Estimates from a network trained on simulations for possibly hypothetical materials

1. trigonal CaTiIrO₆ (calcium titanium iridium oxide) (P3̄1c, No. 163): ML-r2SCAN shifted to the HSE06 gap static index of refraction (electronic only) 2.52
2. KCO2N4 (C2/c): ML-r2SCAN shifted to the HSE06 gap static index of refraction (electronic only) 1.88
3. trigonal Sc₃SeBr₇ (P3m1, No. 156): ML-r2SCAN+rVV10 shifted to the HSE06 gap static index of refraction (electronic only) 2.11
4. Ba2TiNb2Co3Cl2O12 (C2/c): ML-r2SCAN+U shifted to the HSE06 gap static index of refraction (electronic only) 2.05
5. monoclinic Al₂SnTe₂Mo₂O₁₂ (C2, No. 5): ML-r2SCAN shifted to the HSE06 gap + SOC static index of refraction (electronic only) 2.20
6. monoclinic AgMg₃Rb₃TeO₃F₂ (C2/m, No. 12): ML-r2SCAN shifted to the HSE06 gap static index of refraction (electronic only) 1.85
7. orthorhombic RbYbBr₃ (rubidium ytterbium bromide) (Pnma, No. 62): ML-r2SCAN shifted to the HSE06 gap + SOC static index of refraction (electronic only) 1.75
8. cubic Ba₂RhVO₆ (barium rhodium vanadium oxide) (Fm3̄m, No. 225): ML-r2SCAN shifted to the HSE06 gap static index of refraction (electronic only) 2.96
9. YAgS2 (Cm): ML-r2SCAN shifted to the HSE06 gap static index of refraction (electronic only) 2.54
10. monoclinic Hg₄In₁₆Cd₃MgS₃₂ (Cc, No. 9): ML-r2SCAN shifted to the HSE06 gap static index of refraction (electronic only) 2.49
11. triclinic N₂₈H₁₀Br₁₀ (P1̄, No. 2): ML-r2SCAN+rVV10 shifted to the HSE06 gap static index of refraction (electronic only) 1.97
12. monoclinic Sb₂OF₈ (P2/c, No. 13): ML-r2SCAN+rVV10 shifted to the HSE06 gap static index of refraction (electronic only) 1.534